# Output of a DFT surrogate for known or invented materials (not simulated directly)

[ML-r2SCAN] Nd₂ScPt₄As₃ (No. 115): interband part of Im ε(ω) at a photon energy of 1.5 eV = 15.9